AlSb(110)/ScRh interface
functional: ML-r2SCAN with HSE06 band edges
remark: this method failed a lab check
n-type barrier height: 0.87 eV

RhSi on H-terminated diamond(111)
functional: ML-r2SCAN with HSE06 band edges
remark: this method failed a lab check
n-type barrier height: 4.76 eV

SiGe(100)/LaRh₃ interface
functional: ML-r2SCAN with HSE06 band edges
remark: this method failed a lab check
n-type barrier height: 0.68 eV

InAlP₂(110)/BaSi interface
functional: ML-r2SCAN with HSE06 band edges
remark: this method failed a lab check
n-type barrier height: 0.93 eV

6H-SiC(0001̄)/TiSb₂ interface
functional: ML-r2SCAN with HSE06 band edges
remark: this method failed a lab check
n-type barrier height: 1.17 eV

ScNiGa2 on Si(111)
functional: ML-r2SCAN with HSE06 band edges
remark: this method failed a lab check
n-type barrier height: 0.29 eV

BP(001)/TiRh₃ interface
functional: ML-r2SCAN with HSE06 band edges
remark: this method failed a lab check
n-type barrier height: 1.25 eV

InGaP₂(001)/NbIr interface
functional: ML-r2SCAN with HSE06 band edges
remark: this method failed a lab check
n-type barrier height: 0.70 eV

La3Sn7 on β-Ga2O3(001)
functional: ML-r2SCAN with HSE06 band edges
remark: this method failed a lab check
n-type barrier height: 0.10 eV

β-Ga₂O₃(100)/Zr₅Si₃ interface
functional: ML-r2SCAN with HSE06 band edges
remark: this method failed a lab check
n-type barrier height: 0.14 eV

3C-SiC(100)/Hf₄CuSi₄ interface
functional: ML-r2SCAN with HSE06 band edges
remark: this method failed a lab check
n-type barrier height: 0.35 eV

SiGe(110)/La₅Si₃ interface
functional: ML-r2SCAN with HSE06 band edges
remark: this method failed a lab check
n-type barrier height: 0.66 eV

Ge(111)/Ti₂Pd₃ interface
functional: ML-r2SCAN with HSE06 band edges
remark: this method failed a lab check
n-type barrier height: 0.56 eV

CdS(101̄0)/Mg₂Cu interface
functional: ML-r2SCAN with HSE06 band edges
remark: this method failed a lab check
n-type barrier height: -0.06 eV

TiRh3 on GaAs(001)
functional: ML-r2SCAN with HSE06 band edges
remark: this method failed a lab check
n-type barrier height: 0.61 eV

3C-SiC(100)/NbH₂ interface
functional: ML-r2SCAN with HSE06 band edges
remark: this method failed a lab check
n-type barrier height: 0.44 eV

Cu2As on GaN(0001)
functional: ML-r2SCAN with HSE06 band edges
remark: this method failed a lab check
n-type barrier height: 0.84 eV

H-terminated diamond(100)/Zr₃Ir interface
functional: ML-r2SCAN with HSE06 band edges
remark: this method failed a lab check
n-type barrier height: 4.10 eV

AlN(0001̄)/YPt₃ interface
functional: ML-r2SCAN with HSE06 band edges
remark: this method failed a lab check
n-type barrier height: 2.87 eV

O-terminated diamond(111)/Pd₂B interface
functional: ML-r2SCAN with HSE06 band edges
remark: this method failed a lab check
n-type barrier height: 3.36 eV

SiGe(110)/MoRh₃ interface
functional: ML-r2SCAN with HSE06 band edges
remark: this method failed a lab check
n-type barrier height: 0.77 eV

ErAs on Si(110), with segregated Al
functional: ML-r2SCAN with HSE06 band edges
remark: this method failed a lab check; 4f levels left out
n-type barrier height: 0.59 eV

CdSe(0001̄)/TaGe₂ interface
functional: ML-r2SCAN with HSE06 band edges
remark: this method failed a lab check
n-type barrier height: 0.14 eV

3C-SiC(100)/Mo₂N interface
functional: ML-r2SCAN with HSE06 band edges
remark: this method failed a lab check
n-type barrier height: 0.55 eV